Surrogate-model predictions

Within estimated r2SCAN+rVV10, a film of hexagonal AuSn(10-11) on orthorhombic SrCaGe(001) (remark: this method failed a lab check: work of separation) is found to have a work of separation W_sep of 1.64 J m⁻².

Within estimated r2SCAN+rVV10, a film of hexagonal SrPd5(0001) on orthorhombic Fe3C(010) is found to have a work of separation W_sep of 4.36 J m⁻².

Within estimated r2SCAN+rVV10, a film of tetragonal CuAu(001) on hexagonal Ni3N(10-11) is found to have a work of separation W_sep of 4.24 J m⁻².

Within estimated r2SCAN+rVV10, a film of orthorhombic LaRh(010) on rhombohedral Al2O3(0001) (remark: this method failed a lab check: work of separation) is found to have a work of separation W_sep of 2.27 J m⁻².